the (001) RbFeCrF6 surface (C2) was studied in ML-r2SCAN+U, where its valence band maximum below the vacuum level equals 3.16 eV.